# Values estimated by a neural network for materials that may not exist

When AlP(110) covered by Rh$_2$Sn is calculated with ML-r2SCAN with HSE06 band edges (remark: this method failed a lab check), the hole injection barrier is 1.4 eV. We ran ML-r2SCAN on monoclinic ScGaLa$_2$O$_6$ (No. 12) (at 300 K) and found that its v$_{median}$ of heat-carrying phonons is 3.0 km s⁻¹. When hexagonal Mo$_2$As (No. 189) is calculated with ML-r2SCAN, the reflectance at a wavelength of 550 nm is 57 %. When MnSnF6 (R-3) is calculated with ML-HSE06, the electronic polarizability volume is 8 Å³ per formula unit. We ran ML-r2SCAN shifted to the HSE06 gap on tetragonal In$_3$Os (No. 136) and found that its n at 589 nm is 4.6. When rhombohedral TiZnCl$_6$ (No. 148) is calculated with ML-r2SCAN, the electron effective mass m$_e$* along the c direction is 9 m_e. When hexagonal Ag$_{14}$Y$_7$Sb$_3$P$_5$ (No. 194) is calculated with ML-r2SCAN+rVV10, the predicted band-gap energy (incl. SOC) is 0.0 eV. When Sc2SiTe (R-3m) is calculated with ML-r2SCAN+rVV10, the imaginary part of the interband dielectric function at 0.75 eV is 9. We ran ML-r2SCAN+rVV10 on C3H3BrOSe2 (P21/c) and found that its average volume per atom is 15 Å³ per atom. When CaNa2SnS4 (I-42m) is calculated with ML-r2SCAN, the r2SCAN band gap without spin-orbit coupling is 3.1 eV. When Ca2Pt3Ga4Cu (P-4m2) is calculated with ML-r2SCAN, the volume-normalized absorption cross section of a small nanosphere in water (400–700 nm) is 27 μm²/μm³. We ran ML-r2SCAN+U on La3Mo4O12 (P1) and found that its mean sound velocity v$_m$ is 3.5 km s⁻¹.